Estimates, from a fitted model

Columns: ML-estimated formation enthalpy [eV per atom]; ML-estimated polycrystalline shear modulus [GPa]; ML-estimated mean atomic volume [Å³]
Cs4HgCl6 (cesium mercury chloride) | -1.9, 5.2, 36.1
intermetallic Ti5Mg24 | 0.01, 26, 21.9
CaH2SeO5 | -1.6, 26, 11.47
C6Br6 | 0.10, 6.4, 21.3
CsCu3Te2 (cesium copper telluride) | -0.44, 15, 26.1
KGaSi2O6 | -2.8, 48, 12.82
Sc2MgO4 (scandium magnesium oxide) | -3.7, 79, 11.70
CuIr3 | 0.03, 150, 13.64